Estimated by a model fitted to DFT

estimated r²SCAN+rVV10 run on rhombohedral Ga2O3(10-11) with a Fe3C(010) overlayer (remark: this method failed a lab check: work of separation) finished: ideal work of separation (W_sep) = 2.87 J/m²